# A fitted model's guesses for known or invented materials (not calculations)

ML-r2SCAN+rVV10 shifted to the HSE06 gap predicts that CsICl6 (space group P-1) has a theoretical maximum power conversion efficiency of a 0.5 μm thick solar cell from direct absorption of 2.3 %.